ML estimates for possibly hypothetical materials (not first-principles results):

Calculations on Al₀.₃₇₅Ga₀.₆₂₅As₀.₂₅Sb₀.₇₅/HgZnTe (Hg content 25%), coherently strained to (001)-oriented GaSb with ML-HSE06 + spin-orbit coupling (remark: this method failed a lab check) yield a hole barrier from the first layer into the second of 0.3 eV.

Calculations on Ga₃₆Sb₂₇Te₃₇ glass (at.%) with ML-r2SCAN with HSE06's shift (remark: a learned potential made the glass; this method failed a lab check) yield a predicted Tauc gap of 0.6 eV.

With ML-r2SCAN with HSE06 band edges, we obtain for a Te vacancy (V_Te) in Y₂Te₂O₉ (space group P-1, triclinic) (in the growth regime where the defect forms most readily) (remark: further charges may be stable) a formation energy with Fermi level in mid gap of 7.8 eV.

Calculations on monolayer Sb2Te3 on Ag(100) with ML-r2SCAN+rVV10 with HSE06 band edges (remark: this method failed a lab check) yield an electron barrier of -0.3 eV.

Calculations on S on O's site in Sr2YTaO6 (space group P21/c) (in the growth that favours it most) with ML-r2SCAN with HSE06 band edges (remark: further charges may be stable) yield a formation energy with Fermi level in mid gap of 1.8 eV.

Calculations on NbRh on Si(001) with ML-DFT-r2SCAN yield an interface energy of -0.3 J/m².

With ML-r2SCAN, with HSE06's ε∞, we obtain for Gd₃B₂N₅O₂₀ (space group P-1, triclinic) a static dielectric constant of 6.5.

Calculations on Li₂O (111) covered by RuAl (110) with ML-r2SCAN+rVV10 with HSE06 band edges yield an electron barrier of 4.7 eV.

Calculations on a LaRu₂ (100)/SrHfO₃ (010) Schottky contact with ML-r2SCAN+rVV10 with HSE06 band edges (remark: this method failed a lab check) yield an electron barrier of 1.7 eV.

With ML-DFT-r2SCAN, we obtain for the (010) surface of Rb2AlTi2BO8 (space group Pna21) an ionization energy of 5.8 eV.

With ML-r2SCAN+rVV10, we obtain for Ag2GeBr4F2 (space group C2/m) a mean electron effective mass of 0.4 m_e.

Calculations on ordered Ba₀.₂₅Ca₀.₇₅O (space group Pm-3m, cubic) with ML-r2SCAN0 yield an electronic permittivity of 3.4.